| formula | space group | theory | unscreened plasma energy of free electrons [eV] |
|---|---|---|---|
| Ga₆LaRh | I4/mmm | ML-r²SCAN | 4.94 |
| Ba₂InO₆Rh | Fm3̄m | ML-r²SCAN | 1.44 |
| AsCuZr₂ | P2₁/m | ML-r²SCAN | 3.64 |
| AgF₆Rb₂Sn | Fm3̄m | ML-r²SCAN | 2.76 |